compound  space group  case  functional  remark  result
Si0.51Mg0.34Sc0.15O1.585 glass  -  -  ML-DFT-r2SCAN  a learned potential made the glass  estimated band gap E_g including band-tail states 4.3 eV
PdCu3/4H-SiC(0001) contact  -  -  ML-DFT-r2SCAN  -  interfacial energy σ 1.3 J m-2
LaGaAlN3  Cc  -  ML-DFT-HSE06  -  electronic dielectric constant 5.7
Si0.87Mg0.13O1.87 glass  -  -  ML-DFT-r2SCAN  a learned potential made the glass  estimated band gap E_g including band-tail states 4.7 eV
P4/nmm SrHCl(001) on P63/mmc InGaO3(11-20)  -  -  ML-r2SCAN+rVV10  this method failed a lab check  work of separation W_sep 0.6 J m-2
monolayer GaSe/Cu3Au(111)  -  -  ML-r2SCAN+rVV10 with HSE06 band edges  this method failed a lab check  barrier height Φ_Bn 0.8 eV
BaZn(CO3)2  R3  vacancy-mediated Ba self-diffusion, ion charge: 3, path: the easiest  ML-HSE06 on a learned potential's paths  -  diffusion energy barrier 1.4 eV
Sc/AlN(10-10) contact  -  -  ML-r2SCAN with HSE06 band edges  this method failed a lab check  barrier height Φ_Bn 2.4 eV
Zn2CdS3  Cc  -  ML-r2SCAN and r2SCAN+rVV10  -  static dielectric constant κ 9
Re on F-terminated diamond(111)  -  -  ML-r2SCAN with HSE06 band edges  this method failed a lab check  barrier height Φ_Bn 1.1 eV
NaAl2IrO5  Pbam  -  ML-r2SCANh  without LO-TO splitting  highest optical phonon frequency at Γ 834 cm-1
Zr3Ba on amorphous Al2O3  -  -  ML-DFT-r2SCAN  a learned potential made the glass  rigid work of separation 2.2 J m-2
Ga2HfI6  R-3  at 300 K  ML-r2SCAN+rVV10  -  phonon thermal conductivity of the isotopically pure crystal 0.5 W/mK
CsPaP2  R-3m  -  ML-r2SCAN+rVV10  -  shear modulus 27 GPa
SiTaOxNy glass (Si:Ta = 58:42, O:N = 87:13)  -  -  ML-DFT-r2SCAN  a learned potential made the glass  form. energy -2.6 eV per atom
Ba3Ni/amorphous ZrO2, with 2 O/nm² at the interface  -  -  ML-DFT-r2SCAN  a learned potential made the glass  rigid work of separation 3.0 J m-2
LiY3As2  P-3m1  (10-11) slab  ML-DFT-r2SCAN  -  surface formation energy 0.9 J m-2
Y4Al12Fe4GeAs3  I4/m  -  ML-DFT-r2SCAN  -  compression modulus 95 GPa
Y2NiCu  P-4m2  -  ML-r2SCAN+rVV10  -  estimated energy gap 0.0 eV
TiSiOxNy glass (Ti:Si = 82:18, O:N = 69:31)  -  -  ML-r2SCAN with HSE06's shift  a learned potential made the glass; this method failed a lab check  estimated Tauc-plot optical bandgap 3.3 eV
scandium orthovanadate  I4_1/amd  vanadium-on-Sc antisite defect  ML-r2SCAN with HSE06 band edges  further charges may be stable  trap level E_t − E_v (0/−) 3.8 eV
Ag0.5K0.5NbO3/Ca0.5Ba0.5SnO3 grown on BiAl0.25Sc0.75O3(001)  -  -  an ML model of a dielectric-dependent hybrid + SOC  this method failed a lab check  valence band step from Ba0.5Ca0.5SnO3 to K0.5Ag0.5NbO3 1.1 eV
Mn4N3  P63/mmc  -  ML-DFT-r2SCAN  -  compression modulus 141 GPa
Rb8Cu14Ag9I3Cl28  I222  -  ML-r2SCAN+rVV10  -  hole effective mass 2.3 m₀